Surrogate-model predictions

P-6m2 WC(10-10) on P63/mmc Hf3Al3C5(0001) by ML-estimated r²SCAN+rVV10 => W$_{sep}$ 4.4 J m⁻²
tetragonal InGaP$_{2}$(100) [zincblende (110)] deposited on hexagonal LiO(10$\bar{1}$0) by ML-estimated r²SCAN+rVV10 => W$_{sep}$ 0.3 J m⁻²
cubic Pt(110) deposited on monoclinic Nb$_{2}$Se$_{3}$(10$\bar{1}$) by ML-estimated r²SCAN+rVV10 => W$_{sep}$ 1.9 J m⁻²
cubic TiC(100) deposited on hexagonal MoC(10$\bar{1}$0) by ML-estimated r²SCAN+rVV10 => W$_{sep}$ 3.4 J m⁻²